Machine-learning estimates, not calculations

According to ML-predicted r2SCAN+rVV10, CuAl₂(110) [I4/mcm]/LiTl(100) [Pm3̄m] has a work of separation of 1.57 J/m².
At the ML-predicted r2SCAN+rVV10 level, NbN(101̄2) [P6̄m2]/PrHg(110) [Pm3̄m] shows a work of separation of 3.06 J/m².
According to ML-predicted r2SCAN+rVV10, P2/c ScTaO4(010) on I41/a SrMoO4(101) has a work of separation of 0.86 J/m².
At the ML-predicted r2SCAN+rVV10 level, P21/m HfSe3(10-1) on Fm-3m Xe(110) shows a work of separation of 0.15 J/m².